Estimated by a model fitted to DFT

We ran estimated r2SCAN+rVV10 on I41/amd Sn(101) on Pm-3m TmMg(100) and found that its ideal work of separation (W_sep) is 2.53 J/m2. We ran estimated r2SCAN+rVV10 on the YbPd(110) (Pm-3m)/BeF2(10-10) (P3_121) interface (remark: this method failed a lab check: work of separation) and found that its ideal work of separation (W_sep) is 1.18 J/m2. When the PtSn(10-10) (P6_3/mmc)/NdGa2(10-11) (P6/mmm) interface is calculated with estimated r2SCAN+rVV10, the ideal work of separation (W_sep) is 1.91 J/m2. We ran estimated r2SCAN+rVV10 on Pm-3m PrB6(111) on Pm-3m BaMoO3(111) and found that its ideal work of separation (W_sep) is 2.99 J/m2.